Output of a DFT surrogate for possibly hypothetical materials:

At the ML-r2SCAN meta-GGA level, Y2In3Ge in Pmm2, orthorhombic shows a lowest plasmon of 13 eV.
According to ML-r2SCAN meta-GGA, U2Mn in P6/mmm, hexagonal has a lowest plasmon of 15 eV.